Pd2 Sb1 Sc8 (space group C2/m)
functional: ML-r²SCAN
lowest plasmon energy: 13.3 eV

Ag2 La3 Pd7 (space group R-3m)
functional: ML-r²SCAN
lowest plasmon energy: 8.9 eV

Ga11 Rh1 Y1 (space group C2/m)
functional: ML-r²SCAN
lowest plasmon energy: 14.3 eV

Ba1 Cu6 Ta6 (space group Immm)
functional: ML-r²SCAN
lowest plasmon energy: 15.0 eV

V5AgB2 (space group I4/mcm)
functional: ML-r²SCAN
lowest plasmon energy: 18.2 eV

Cr3Mn3B8 (space group R3m)
functional: ML-r²SCAN
lowest plasmon energy: 22.4 eV

Au9 Bi2 In1 (space group P-1)
functional: ML-r²SCAN
lowest plasmon energy: 10.3 eV

Al1 Pt5 Sc4 (space group P4/mmm)
functional: ML-r²SCAN
lowest plasmon energy: 12.5 eV

Hf3 Ni2 Y1 (space group Cmcm)
functional: ML-r²SCAN
lowest plasmon energy: 15.2 eV

Pd8Sb2S (space group C2/m)
functional: ML-r²SCAN
lowest plasmon energy: 15.5 eV

BaCa2Al2Ge2 (space group Immm)
functional: ML-r²SCAN
lowest plasmon energy: 7.3 eV

CrNb3O6 (space group P63/mcm)
functional: ML-r²SCAN
lowest plasmon energy: 10.5 eV

Al2 Rh2 Ru1 Sc1 (space group P63mc)
functional: ML-r²SCAN
lowest plasmon energy: 17.6 eV

La2RuRh3 (space group P63/mmc)
functional: ML-r²SCAN
lowest plasmon energy: 10.1 eV

Al6 Pd9 Ta4 Zn2 Zr3 (space group Pmn21)
functional: ML-r²SCAN
lowest plasmon energy: 16.4 eV

Ca2K5Sb3N2 (space group I4/mmm)
functional: ML-r²SCAN
lowest plasmon energy: 1.6 eV

Au1 Zn4 Zr1 (space group P-6m2)
functional: ML-r²SCAN
lowest plasmon energy: 13.4 eV

Al1 Mn1 Rh1 Si1 (space group F-43m)
functional: ML-r²SCAN
lowest plasmon energy: 21.6 eV

YAu2Ir2Ge (space group P-3m1)
functional: ML-r²SCAN
lowest plasmon energy: 14.2 eV

Ag1 As4 Ba2 Fe3 (space group P-4m2)
functional: ML-r²SCAN
lowest plasmon energy: 13.4 eV

Al3 Bi2 Fe3 O8 (space group P-4m2)
functional: ML-r²SCAN+rVV10
lowest plasmon energy: 4.6 eV

Ca1 In4 Rh1 (space group Amm2)
functional: ML-r²SCAN
lowest plasmon energy: 12.1 eV

Fe5 N3 Ta1 Te4 (space group I4/mmm)
functional: ML-r²SCAN+rVV10
lowest plasmon energy: 17.1 eV

Al3 Au1 Ga3 P4 Y2 Zn5 (space group Pmmn)
functional: ML-r²SCAN
lowest plasmon energy: 15.6 eV

Co4 H1 (space group Pm-3m)
functional: ML-r²SCAN
lowest plasmon energy: 13.7 eV

Hf1 Mo7 (space group Im-3m)
functional: ML-r²SCAN
lowest plasmon energy: 11.0 eV

Sc2TaGaN (space group P4/mmm)
functional: ML-r²SCAN
lowest plasmon energy: 14.6 eV

Co4CuSe8 (space group F-43m)
functional: ML-r²SCAN
lowest plasmon energy: 20.3 eV

Al3 Hf3 Ni1 Os2 (space group P-62m)
functional: ML-r²SCAN
lowest plasmon energy: 18.7 eV

Au9 Fe1 In2 (space group P4/mmm)
functional: ML-r²SCAN
lowest plasmon energy: 14.2 eV

Ac1 Pd1 Sn5 Ti1 (space group Amm2)
functional: ML-r²SCAN
lowest plasmon energy: 13.4 eV

Hf2Ti2Al3 (space group P6/mmm)
functional: ML-r²SCAN
lowest plasmon energy: 16.9 eV